compound; method; remark; electron barrier [eV]
amorphous Ti0.9Ga0.1O1.19N0.51 on GaN; ML-r²SCAN with hybrid band edges; "a learned potential made the glass; this method failed a lab check"; 0.16